Estimates, from a fitted model

Columns: ML-estimated fundamental gap [electron-volts]; ML-estimated atomic volume Ω [Å³]; ML-estimated linear thermal expansion coefficient [10⁻⁶/K]; ML-estimated Young's modulus [gigapascals]
AlBaO₅P: 6.87 14.0 11 103
CaLa₀.₅Ti₃In₁.₅O₁₀: 3.30 11.5 10 217
K₃Gd₀.₉₈Lu₀.₀₂P₂O₈: 6.83 14.5 19 76
Fe₂Li₂O₁₂W₃: 2.00 11.3 12 117
ZnCu₂Ge₀.₇Sn₀.₃Se₄: 1.22 22 10 72
BeKSb: 1.39 28 21 54
Cu₀.₉₇Ag₀.₀₃SbTe₂: 0.58 27 15 49.5
O₇SbY₃: 4.85 13.1 9 223
O₄Te₄TiY₄: 0.22 22 15 71
BaIn2SnGeS8: 2.67 26 10 43.3
Cd₀.₅Hg₀.₅Bi₂S₄: 1.25 25 14 46.7
Cr2Bi2P3Cl2O20: 2.57 14.7 15 49.4
Li₇S₆V: 2.07 17.6 21 47.2
Rb2Zn3O4 (Ibam): 3.45 15.4 16 81
NiGeO3: 3.77 9.8 9 249
Ce8Bi2S15: 1.37 25 14 83
Sr₀.₀₄Cd₀.₉₆O: 2.63 13.3 14 122
Te₀.₇₁S₀.₂₉: 0.95 30 26 36.5
IrO₉P₃: 3.44 13.1 14 71
Li₂MnSn₁.₅Pb₁.₅S₈: 1.27 22 17 54
Mn₀.₃₃Mg₂.₆₇O₄: 2.47 10.1 10 207
Cr₂K₇O₁₇SmTe₂: 2.38 16.4 24 52
Mg3As1.6P0.4: 1.58 22 14 78
F₁₆Hg₅Rb₆: 3.89 18.5 18 41.1